crystal & space group & functional & valence band maximum below the vacuum level [eV] \\
\hline
Rb$_3$Sn(O$_2$)$_4$(101) & I$\bar{4}$2m & ML-r²SCAN & 3.77 \\
SrMg$_2$O$_3$(001) & C2/m & ML-r²SCAN & 3.02 \\
Sr$_2$TaN$_3$(010) & C2/c & ML-r²SCAN & 2.48 \\
Zn$_3$Al$_2$Ge$_3$P$_8$(112) & P$\bar{4}$ & ML-r²SCAN & 5.56 \\